The numbers that follow are not calculations or measurements: all are machine-learned estimates of what the specified method would give. Some random noise has been added.

The entry for the 1NN complex of the Cr_Zn substitutional defect with the V_O defect in wurtzite ZnO records the surrogate HSE06 pair dissociation energy (energy needed to split the neutral pair into isolated neutral defects) as about -0.1 eV.
Modelling an extra Fe atom between lattice sites trapped at a single O vacancy in ZrSiO4 (I41/amd) with surrogate HSE06, one finds that the defect-pair binding energy (all species neutral, positive for attraction) is 3.0 eV.
The relaxed work of separation (cost per unit area of detaching the film, with the impurity on the more favourable face) obtained with surrogate r2SCAN+rVV10 for an interface holding 12.5 atoms/nm² of Si between Rh(001) and rhombohedral trifluoride-type AlF3(10-10) (remark: this method failed a lab check: a work of adhesion's change between two substrates) is 0.4 J/m2.
For reference, the surrogate r2SCAN best-site segregation energy for an interstitial Ta atom at the buried interface of VSi2-covered Ge(110) (remark: an idealized interface) is -3.4 eV.
We report the surrogate HSE06 defect-defect binding energy for the nearest-neighbour configuration of one Cr atom in an interstitial position and Li substituting for Zr in ZrO2 (remark: all defects neutral) as 7.49 eV.
Based on surrogate HSE06, the binding energy (cost of moving the two defects far apart, all species neutral) for Zr occupying one Ti site next to Ag substituting for Ti in tetragonal SrTiO3 is estimated at about 0.2 eV.
We consider a single Ag interstitial placed at the Ta (bcc)-on-Ge(111) interface (remark: an idealized interface), for which the surrogate r2SCAN dopant segregation energy (positive if the dopant prefers the semiconductor interior to every interface site) is -0.8 eV.
Going by surrogate r2SCAN+rVV10, the relaxed work of separation (impurity left on the energetically preferred surface) for the Ta(110)/BaO-ended cubic perovskite-type BaTiO3(001) stack with C impurities at 3.2e14 cm⁻² between the layers (remark: this method failed a lab check: a work of adhesion's change between two substrates) should be 1.0 J/m2.
Going by surrogate r2SCAN, the interface segregation energy (lowest-energy interface site minus semiconductor bulk site) for substitutional P on the Si site placed at the amorphous Ta0.7La0.3O2.2-on-Si(001) interface (remark: an idealized interface; a learned potential made the glass) should be -0.8 eV.
Note on an overlayer of Ag(111) on delafossite-type PtCoO2(01-12) with Cr at a coverage of 0.75 ML at the buried interface (remark: this method has passed no lab check, and failed one on pairs that react): impurity-modified work of separation with surrogate r2SCAN+rVV10 is 2.5 J/m2.
Note that the surrogate HSE06 interstitial-to-cluster binding energy for Pt at an interstitial site bound to a monovacancy with three Be substituted in its first shell in germanium (remark: all defects neutral) is 3.82 eV.
Note that the surrogate HSE06 pairwise binding energy for Br at a site normally held by N paired with a single H atom replacing N at nearest-neighbour distance in AlN (P63mc) (remark: all defects neutral) is 2.39 eV.
What does surrogate HSE06 give for the neutral-interstitial binding energy of silicon containing one Ru atom in an interstitial position attached to the vacancy-centred Al2V cluster? 2.71 eV.
For reference, the surrogate HSE06 neutral-pair binding energy for one Sc atom in place of a host Cd atom immediately neighbouring a vacant Cd site in zinc-blende CdTe is about 0.87 eV.
